formula  space group  case  functional  remark  result
Ca7Pb3N2  Pmna  (010) surface  ML-r2SCAN  -  work function Φ 3.02 eV
CaAs2  P21/c  -  ML-r²SCAN, quasi-harmonic to first order  -  average linear CTE at 300 K (r2SCAN) 14.4 ×10⁻⁶ K⁻¹
Al0.375Ga0.625As0.625P0.375/Si0.1875Ge0.71875Sn0.09375 heterojunction on a (110) Si0.25Ge0.75 substrate  -  -  ML-HSE06+SOC  this method failed a lab check  conduction band offset Ec(Si0.1875Ge0.71875Sn0.09375) − Ec(Al0.375Ga0.625As0.625P0.375) -0.37 eV
two-layer CaTe3  -  -  ML-r²SCAN+rVV10  this method failed a lab check  interfacial work of separation 0.355 J m-2
BiOF(001) [P4/nmm]/Te(10-10) [P3121] junction  -  -  ML-r²SCAN+rVV10 with HSE06 band edges  -  valence band offset Ev(BiOF) − Ev(Te) -2.83 eV
Te47Se36Ge17 glass  -  -  ML-r²SCAN+rVV10  a learned potential made the glass  formation energy per atom (E_form) -0.02 eV atom⁻¹
CaIn2O4  Aem2  -  ML-HSE06  -  optical permittivity ε_opt 3.93
GaTe7Ir4AuSe7  I212121  -  ML-r2SCAN  -  hole mass 0.80 m_0
Y3ONS2  C2/m  Th on S's site  ML-HSE06  further charges may be stable  (-1/0) charge transition level above the VBM 2.86 eV
KC7Bi3  P6/m  -  ML-LDA  -  G 40.1 GPa
Y8InNi2Te3Rh  Cm  -  ML-r2SCAN  -  ωp 1.79 eV
InGe3N5  Cc  (010) surface, from the bulk band edges  ML-HSE06  -  ionisation energy 6.58 eV
ScZr3C3N  R3m  -  ML-r2SCAN  -  G 165 GPa
Cr dissolved in Mo at 900 K  -  -  ML-r2SCAN  -  free energy of solute segregation to grain boundaries -0.37 eV
Hf6Zr6Be3Se2N2  R3m  -  ML-r2SCAN  -  G 89 GPa
glassy Mo40Ni35Al14Zr11  -  -  ML-r2SCAN  a learned potential made the glass  density (d) 8.30 g/cm3